Surrogate-model predictions

With ML-estimated r2SCAN+rVV10, we obtain for a Ta₃Al₂C (110) (P4₁32)/AlAs (110) (F-43m) junction (remark: this method failed a lab check: work of separation) a work of separation per unit area of 2.19 J/m².
With ML-estimated r2SCAN+rVV10, we obtain for a TiSi (001) (Pnma)/WN (0001) (P-6m2) junction a work of separation per unit area of 5.14 J/m².
With ML-estimated r2SCAN+rVV10, we obtain for P63/mmc Hf(10-11) on P63/mmc Tb(10-11) a work of separation per unit area of 2.7 J/m².
With ML-estimated r2SCAN+rVV10, we obtain for I-42d AgGaSe2(101) on F-43m ZnTe(110) a work of separation per unit area of 0.28 J/m².
With ML-estimated r2SCAN+rVV10, we obtain for C2/m Y2Si2O7(110) on Fd-3m Ge(110) a work of separation per unit area of 0.64 J/m².
Calculations on a PtSi (100) (Pnma)/K₃Bi (0001) (P6₃/mmc) junction with ML-estimated r2SCAN+rVV10 (remark: this method failed a lab check: work of separation) yield a work of separation per unit area of 1.13 J/m².
Calculations on a K₂Te (110) (Fm-3m)/MgO₂H₂ (0001) (P-3m1) junction with ML-estimated r2SCAN+rVV10 yield a work of separation per unit area of 0.27 J/m².
Calculations on a NbSi₂ (0001) (P6₂22)/Ba₂ZnN₂ (001) (I4/mmm) junction with ML-estimated r2SCAN+rVV10 (remark: this method failed a lab check: work of separation) yield a work of separation per unit area of 1.6 J/m².
With ML-estimated r2SCAN+rVV10, we obtain for P-3m1 TiSe2(0001) on P63/mmc NbSe2(0001) a work of separation per unit area of 0.43 J/m².
With ML-estimated r2SCAN+rVV10, we obtain for I4/mmm Pt2Si(100) on Fm-3m ThN(111) a work of separation per unit area of 3.8 J/m².
With ML-estimated r2SCAN+rVV10, we obtain for a V (111) (Im-3m)/Nb₅Ge₃ (211) (I4/mcm) junction a work of separation per unit area of 4.27 J/m².
Calculations on P42/mmc PtS(110) on I-42d CuBSe2(101) with ML-estimated r2SCAN+rVV10 yield a work of separation per unit area of 1.46 J/m².